Machine-learning estimates, not calculations

crystal	theory	remark	work of separation [J/m²]
NiAl(110) bonded to YPO4(100)	ML-predicted r²SCAN+rVV10	this method failed a lab check: a work of adhesion's change between two substrates	0.71
R-3m SnSb2Te4(0001) on R-3m KPrO2(10-14)	ML-predicted r²SCAN+rVV10	-	0.45
NbGe2(0001) covered by Ba3SnO(111)	ML-predicted r²SCAN+rVV10	-	1.77
AlNbO4(001) covered by KYS2(0001)	ML-predicted r²SCAN+rVV10	-	0.29
Fm-3m La(100) on R-3c Al2O3(11-23)	ML-predicted r²SCAN+rVV10	this method failed a lab check: work of separation	2.15
CoCr2O4(110) covered by Rb2Se(110)	ML-predicted r²SCAN+rVV10	-	1.24
YbIn(110) covered by β-Co(111)	ML-predicted r²SCAN+rVV10	-	2.7
Pm-3m PaIr3(100) on P63/mmc Dy(10-10)	ML-predicted r²SCAN+rVV10	-	4.72
TmIn3(100) covered by V3Si(100)	ML-predicted r²SCAN+rVV10	-	3.25
NbTe2(20-1) covered by HfN(100)	ML-predicted r²SCAN+rVV10	-	1.56
Sr(10-10) covered by Al(100)	ML-predicted r²SCAN+rVV10	-	1.5
CsHgF3(100) covered by TaMoN(001)	ML-predicted r²SCAN+rVV10	this method failed a lab check: work of separation	2.57
YB4(110) covered by CoGa(110)	ML-predicted r²SCAN+rVV10	-	3.29
KLaTe2(0001) covered by K2PdCl4(100)	ML-predicted r²SCAN+rVV10	-	0.61
HgIn(01-12) covered by NbRu(111)	ML-predicted r²SCAN+rVV10	-	2.91
Sc2O2S(0001) covered by LiPd(0001)	ML-predicted r²SCAN+rVV10	this method failed a lab check: work of separation	1.27
body-centered cubic W(111) covered by HfMo2(111)	ML-predicted r²SCAN+rVV10	-	5.52
Rb2S(111) covered by V3Si(100)	ML-predicted r²SCAN+rVV10	this method failed a lab check: work of separation	0.97
P-3m1 PtSe2(0001) on C2/m NbSb2(20-1)	ML-predicted r²SCAN+rVV10	-	0.52
Nb(110) bonded to HfSiO4(100)	ML-predicted r²SCAN+rVV10	this method failed a lab check: a work of adhesion's change between two substrates	1.52
SiO2(100) (I-42d) covered by ZnAl2S4(110)	ML-predicted r²SCAN+rVV10	-	2.02
LaBr3(11-20) covered by Tc(0001)	ML-predicted r²SCAN+rVV10	this method failed a lab check: work of separation	0.61
Cu3Al(021) covered by Zr3Te(110)	ML-predicted r²SCAN+rVV10	-	3.28
TiB(001) covered by CoGa3(001)	ML-predicted r²SCAN+rVV10	-	4.07
Ba2PbO4(001) covered by WSi2(101)	ML-predicted r²SCAN+rVV10	this method failed a lab check: work of separation	2.68
MnPt(001) covered by Pd3Sn(111)	ML-predicted r²SCAN+rVV10	-	3.36
TiS2(0001) covered by Pt2B(10-10)	ML-predicted r²SCAN+rVV10	this method failed a lab check: work of separation	1.22
Sc2O2S(0001) covered by RuAl2(001)	ML-predicted r²SCAN+rVV10	-	0.92
Fd-3m LaPt2(110) on Pnma TiB(101)	ML-predicted r²SCAN+rVV10	-	3.7
PbS(110) covered by NaBr(100)	ML-predicted r²SCAN+rVV10	-	0.36
Fm-3m NbC(100) on I4/mmm Y2BiO2(103)	ML-predicted r²SCAN+rVV10	-	1.3
P42/mnm IrO2(100) on P63/m PrBr3(10-10)	ML-predicted r²SCAN+rVV10	this method failed a lab check: work of separation	1.06